compound & symmetry & case & theory & remark & result \\
\hline
Sr₂Y₄Ge₁₂Te₃N₁₈ & #63 & yttrium-on-tellurium antisite defect, Δμ at the growth limit of lowest defect ΔH_f & ML-r2SCAN with HSE06 band edges & further charges may be stable & formation energy with Fermi level in mid gap 3.30 eV \\
ZnInGaO₄ & #63 & strontium incorporated on the indium sublattice, Δμ at the growth limit of lowest defect ΔH_f & ML-r2SCAN with HSE06 band edges & further charges may be stable & formation energy with Fermi level in mid gap 1.93 eV \\
Li₂CaH₂₂C₁₃O₈ & #1 & calcium-on-lithium antisite defect, Δμ at the growth limit of lowest defect ΔH_f & ML-r2SCAN with HSE06 band edges & further charges may be stable & formation energy with Fermi level in mid gap 1.87 eV \\
NaMg2Cu2O5 & P2/m & Cu vacancy, in the growth that favours it most & ML-r2SCAN with HSE06 band edges & further charges may be stable & formation energy with Fermi level in mid gap 2.41 eV \\
Rb₄ThW₄O₁₆ & #15 & thorium-on-rubidium antisite defect, Δμ at the growth limit of lowest defect ΔH_f & ML-r2SCAN with HSE06 band edges & further charges may be stable & formation energy with Fermi level in mid gap 0.10 eV \\
Mg2Ni3O8 & C2/m & Ru on Ni's site & an ML model of the study of a defect (r2SCAN, against HSE06's band edges) & further charges may be stable & defect's formation energy in mid-gap, under the growth that favours it 0.23 eV \\
AgCuCdSiTe₄ & #82 & nickel incorporated on the cadmium sublattice, Δμ at the growth limit of lowest defect ΔH_f & ML-r2SCAN+rVV10 with HSE06 band edges & further charges may be stable & formation energy with Fermi level in mid gap 0.95 eV \\
ZnSe₂IrO₉ & #4 & vacancy on the oxygen sublattice, Δμ at the growth limit of lowest defect ΔH_f & ML-r2SCAN with HSE06 band edges & further charges may be stable & formation energy with Fermi level in mid gap 0.74 eV \\